Properties predicted by machine learning for possibly hypothetical materials (not first-principles results)

## ScHfC2 (R-3m)
ML-r²SCAN, from the Fermi surface results
average unscreened plasma frequency: 6.16 eV

## Co2 Pd2 Si1 (No. 164), Pd and Si on each other's sites, charge: 0
ML-DFT-r2SCAN results
total energy change on exchanging the positions of two nearby atoms: 1.27 eV